Within an ML model of the study of a defect (r2SCAN, against HSE06's band edges, with one trapped carrier's self-interaction removed), C_O in thoreaulite (SnTa2O6) (remark: further charges may be stable) is found to have a defect's formation energy in mid-gap, under the growth that favours it of 3.81 eV.

F on O's site in BTaO4 (Pbcn) (in the growth that favours it most) was studied in ML-r2SCAN with HSE06 band edges (remark: further charges may be stable), where its formation energy with Fermi level in mid gap equals -0.89 eV.

Within ML-r2SCAN+rVV10 with HSE06 band edges, Sn_Sb in Na3Ag3Sb2 (R-3m, No. 166) (at the chemical potential limit most favorable to the defect) (remark: further charges may be stable) is found to have a formation energy with Fermi level in mid gap of 0.55 eV.

Within ML-r2SCAN with HSE06 band edges, Mn on Zn's site in ZnAl2S4 (Fd-3m) (in the growth that favours it most) (remark: further charges may be stable) is found to have a formation energy with Fermi level in mid gap of -0.17 eV.

Within ML-r2SCAN+rVV10 with HSE06 band edges, Si_Ga in Ga2AlAs3 (I-4m2, No. 119) (at the chemical potential limit most favorable to the defect) (remark: further charges may be stable) is found to have a formation energy with Fermi level in mid gap of 0.39 eV.

Pm_Na in NaB3 (P4/mbm, No. 127) was studied in an ML model of the study of a defect (r2SCAN, against HSE06's band edges) (remark: further charges may be stable), where its defect's formation energy in mid-gap, under the growth that favours it equals 3.10 eV.

Within an ML model of the study of a defect (r2SCAN, against HSE06's band edges), interstitial H in BaCaO2 (R-3m) (remark: further charges may be stable) is found to have a defect's formation energy in mid-gap, under the growth that favours it of 0.49 eV.

Within ML-r2SCAN with HSE06 band edges, Ba_Mg in BaMg3O4 (Aem2, No. 39) (at the chemical potential limit most favorable to the defect) (remark: further charges may be stable) is found to have a formation energy with Fermi level in mid gap of 2.08 eV.

Within an ML model of the study of a defect (r2SCAN, against HSE06's band edges), F_i in Ga4GeO8 (C2/m, No. 12) (remark: further charges may be stable) is found to have a defect's formation energy in mid-gap, under the growth that favours it of 2.28 eV.

Eu_La in La2O3 (Ia-3, No. 206) (at the chemical potential limit most favorable to the defect) was studied in ML-r2SCAN with HSE06 band edges (remark: further charges may be stable), where its formation energy with Fermi level in mid gap equals 0.28 eV.

O_As in KLi2As (Pmmn, No. 59) (at the chemical potential limit most favorable to the defect) was studied in ML-r2SCAN+rVV10 with HSE06 band edges (remark: further charges may be stable), where its formation energy with Fermi level in mid gap equals 1.52 eV.

F_O in InAlO3 (P63/mmc, No. 194) (at the chemical potential limit most favorable to the defect) was studied in ML-r2SCAN with HSE06 band edges (remark: further charges may be stable), where its formation energy with Fermi level in mid gap equals -0.43 eV.

Within an ML model of the study of a defect (r2SCAN, against HSE06's band edges, with one trapped carrier's self-interaction removed), N_O in CsK2Yb(PO4)2 (P-3m1, No. 164) (remark: further charges may be stable) is found to have a defect's formation energy in mid-gap, under the growth that favours it of 2.30 eV.

Within ML-r2SCAN with HSE06 band edges, Ru_Y in YVRh2Sb2 (Pmn21, No. 31) (at the chemical potential limit most favorable to the defect) (remark: further charges may be stable) is found to have a formation energy with Fermi level in mid gap of 2.27 eV.

Within ML-r2SCAN with HSE06 band edges, Ca on Ba's site in BaSm2PtO5 (P4/mbm) (in the growth that favours it most) (remark: further charges may be stable) is found to have a formation energy with Fermi level in mid gap of 1.02 eV.

Within ML-r2SCAN with HSE06 band edges, a vanadium interstitial in Al5VGa2O13 (P63/mmc, No. 194) (at the chemical potential limit most favorable to the defect) (remark: further charges may be stable) is found to have a formation energy with Fermi level in mid gap of 0.20 eV.

H on C's site in C3H9N3O3 (P-1) (in the growth that favours it most) was studied in ML-r2SCAN with HSE06 band edges (remark: further charges may be stable), where its formation energy with Fermi level in mid gap equals 1.36 eV.

Within an ML model of the study of a defect (r2SCAN+rVV10, against HSE06's band edges, with one trapped carrier's self-interaction removed), Br_S in KYCdSeS2 (R3m, No. 160) (remark: further charges may be stable) is found to have a defect's formation energy in mid-gap, under the growth that favours it of 0.32 eV.

Within ML-r2SCAN with HSE06 band edges, Al_Ge in orthorhombic Ca2Ge (at the chemical potential limit most favorable to the defect) (remark: further charges may be stable) is found to have a formation energy with Fermi level in mid gap of 0.35 eV.

S_O in carlfriesite (CaTe3O8) (at the chemical potential limit most favorable to the defect) was studied in ML-r2SCAN with HSE06 band edges (remark: further charges may be stable), where its formation energy with Fermi level in mid gap equals 5.42 eV.

Within an ML model of the study of a defect (r2SCAN, against HSE06's band edges), Ta_Zr in ZrO2 (Pca21, No. 29) (remark: further charges may be stable) is found to have a defect's formation energy in mid-gap, under the growth that favours it of -0.96 eV.

F on O's site in BiInO3 (Pna21) (in the growth that favours it most) was studied in ML-r2SCAN with HSE06 band edges (remark: further charges may be stable), where its formation energy with Fermi level in mid gap equals 0.36 eV.

Within ML-r2SCAN with HSE06 band edges, Rh_La in Sr2La2O5 (C2/m, No. 12) (at the chemical potential limit most favorable to the defect) (remark: further charges may be stable) is found to have a formation energy with Fermi level in mid gap of 1.91 eV.

Al_Sn in SnO2(N2O4) (P21/c, No. 14) (at the chemical potential limit most favorable to the defect) was studied in ML-r2SCAN with HSE06 band edges (remark: further charges may be stable), where its formation energy with Fermi level in mid gap equals 1.33 eV.